orthorhombic C6H4I2N2NiSe in #51 by ML-r2SCAN+rVV10 and HSE06 => static dielectric constant ε0 4.7
orthorhombic GaScBa2S5 in #36 by ML-r2SCAN meta-GGA => static dielectric constant ε0 13
Ac2Zr2TaNbO12 in P2 by ML-PBE0 => static dielectric constant ε0 23
tetragonal MnRaSbF in #129 by ML-r2SCAN and HSE06 => static dielectric constant ε0 13
Sr4Mn3O10 in Cmce by ML-r2SCAN+U and HSE06 => static dielectric constant ε0 22
YWN3 in Ama2 by ML-r2SCAN meta-GGA => static dielectric constant ε0 19
orthorhombic In2SrO4 in #62 by ML-r2SCANh => static dielectric constant ε0 13
monoclinic Ti4Ru2Ba2O13 in #12 by ML-r2SCAN+U and HSE06 => static dielectric constant ε0 31
monoclinic TaRbS5 in #14 by ML-r2SCANh => static dielectric constant ε0 9
monoclinic DyHg2As5Pb2O18 in #6 by ML-r2SCAN meta-GGA => static dielectric constant ε0 16
orthorhombic Bi2SiO5 in #36 by ML-r2SCAN meta-GGA => static dielectric constant ε0 34
orthorhombic Sc2SrS4 in #62 by ML-r2SCAN and r2SCAN+rVV10 => static dielectric constant ε0 16
monoclinic SnGa4O8 in #12 by ML-r2SCAN meta-GGA => static dielectric constant ε0 10
triclinic Nb12Sr5Ba10O45 in #1 by ML-r2SCANh => static dielectric constant ε0 70
orthorhombic PdY2Se2S3 in #56 by ML-r2SCAN and r2SCAN+rVV10 => static dielectric constant ε0 24
rhombohedral Ag3NTeO3 in #161 by ML-r2SCAN meta-GGA => static dielectric constant ε0 11
tetragonal TiNa4Se4 in #121 by ML-r2SCAN meta-GGA => static dielectric constant ε0 7
double perovskite IrMgLa2O6 by ML-PBEsol+U => static dielectric constant ε0 22
Ba2ZnAs2 in Cmc21 by ML-r2SCAN and r2SCAN+rVV10 => static dielectric constant ε0 19
BaAg2Sn2Te4 in Cm by ML-r2SCAN+rVV10 => static dielectric constant ε0 58
monoclinic CaB2O2H10 in #5 by ML-r2SCAN and r2SCAN+rVV10 => static dielectric constant ε0 5.5
monoclinic Nb2Hg2O7 in #8 by ML-r2SCAN meta-GGA => static dielectric constant ε0 74
triclinic Ca2CuS3O9 in #2 by ML-r2SCAN and HSE06 => static dielectric constant ε0 7
Li3CrCl6 in P-31c by ML-r2SCAN+U and HSE06 => static dielectric constant ε0 7